Estimated by a model fitted to DFT

We ran surrogate r²SCAN+rVV10 on Pm-3m UO3(100) on Pm-3m RbMnF3(100) and found that its work of separation is 0.98 J/m².

When Fm-3m SnF3(100) on R-3m CuGaO2(01-12) is calculated with surrogate r²SCAN+rVV10, the work of separation is 0.68 J/m².

When the Sc₂C(011̄1) [P3̄m1]/PbSe(110) [Fm3̄m] interface is calculated with surrogate r²SCAN+rVV10 (remark: this method failed a lab check: work of separation), the work of separation is 1.8 J/m².

We ran surrogate r²SCAN+rVV10 on the AgAlTe₂(110) [I4̄2d]/Rb₂HgO₂(110) [I4/mmm] interface and found that its work of separation is 0.32 J/m².